According to ML-hybrid DFT (HSE06), C13H9N5O2 (space group #2) has a predicted band gap Eg of 2.9 eV.